Surrogate-model predictions

- anatase (titanium dioxide), Fe(Ti)-Y(Ti) complex: surrogate HSE06 (remark: shallow levels aren't counted) (2+/+) level relative to the valence band maximum 0.75 eV
- 4H-silicon carbide, C-site Ru paired with C-site vanadium: surrogate HSE06 (remark: shallow levels aren't counted) (3+/2+) level relative to the valence band maximum 1.09 eV